ZnMg2O3 (I-4m2)
functional: ML-DD-RSH-CAM with spin-orbit coupling
estimated bandgap: 6.01 eV

amorphous S40Si35Sc15Sr10 oxynitride with 6% N
functional: ML-r2SCAN
remark: a learned potential made the glass
ΔE_form: -2.70 eV atom⁻¹

4H-SiC channel with an amorphous Zn0.8La0.2S1.1 dielectric
functional: ML-r2SCAN with hybrid band edges
remark: a learned potential made the glass; this method failed a lab check
electron tunneling barrier: 0.26 eV

CsAsSe2 (Pbca, #61), Ni-on-As substitution (Ni_{As})
functional: ML-r2SCAN+rVV10 with HSE06 band edges
remark: further charges may be stable
E(0/1-) - E_VBM: 0.58 eV

InAlAs (In content 43.75%)–In0.5Al0.1875Ga0.3125P heterointerface, coherently strained to (001)-oriented InP
functional: ML-HSE06+SOC
remark: this method failed a lab check
conduction band discontinuity ΔE_c (positive if higher in In0.5Al0.1875Ga0.3125P): 0.03 eV

Mo2O5 (Cmmm, #65)
functional: ML-r2SCAN
bulk modulus: 201 GPa

Pt7MnSe16 (R-3)
functional: ML-r2SCAN
estimated bandgap: 0.00 eV

MgSSe (Se content 18.75%)–Si0.75Ge0.21875Sn0.03125 heterointerface, coherently strained to (110)-oriented Ge
functional: ML-HSE06+SOC
remark: this method failed a lab check
valence band discontinuity ΔE_v (positive if higher in MgS0.8125Se0.1875): -2.24 eV

HfIr3 (110) (Pm-3m) on top of ZnF2 (110) (P4_2/mnm)
functional: ML-r2SCAN+rVV10 with HSE06 band edges
remark: this method failed a lab check
E_c − E_F at the interface: 1.42 eV

LaAlO3 (10-14) (R-3c) deposited on CuGaS2 (110) (I-42d)
functional: ML-r2SCAN+rVV10 with HSE06 band edges
valence band discontinuity ΔE_v (positive if higher in LaAlO3): -2.95 eV

CaPt2Si2 (P4/nmm)
functional: ML-r2SCAN
Drude plasma energy ħΩ_p: 4.97 eV

crystalline PtTaN2/amorphous ZrO2 gate stack
functional: ML-r2SCAN
remark: a learned potential made the glass; this method failed a lab check
eWF: 4.40 eV